Estimates, from a fitted model

# ML-estimated volume per atom [Å³]; ML-estimated bulk modulus [GPa]; ML-estimated shear modulus [GPa]; ML-estimated maximum zone-centre phonon frequency [cm^-1]
La1.75Sm0.25C2.946: 17.03 90 45 1238
monoclinic CaFeGe2O6 (#15): 12.07 110 49 854
O4Os2Sn: 12.03 200 61 681
monoclinic SbH9C3SeBr4 (#15): 16.47 10 5.1 2808
Mn2O6SrTm: 11.09 170 90 685
O20Si4Sr3TeZn6: 12.88 110 43 1037
ZrNiAs2: 16.28 130 59 259
CuHO5STm: 11.16 73 35 2321
AgF4Fe: 13.30 61 21 563
cubic Ce0.75Ca0.25 (#225): 37.9 19 12 152
B4GdPt: 10.89 200 130 927
Ge2Pd2Tl: 18.48 100 29 224
hexagonal Br9Rb3Sc2 (#194): 33.3 15 8 262
Co2Dy2In: 20.2 80 37 238
hexagonal AgCdP (#194): 19.33 78 29 246
Y2FeSi2 (C2/m): 19.24 100 63 360